formula & space group & method & largest atomic moment [μB] \\
\hline
Hf7VIn4Au8 & I-42m, #121 & ML-r²SCAN & 2.28 \\
Ba2CuWO6 & P-1, #2 & ML-r²SCAN+U & 0.73 \\
LaMgRuGe2 & I-4m2 & ML-r²SCAN & 0.39 \\
Be2ZnCoB2Mo3 & P3m1 & ML-r²SCAN & 0.92 \\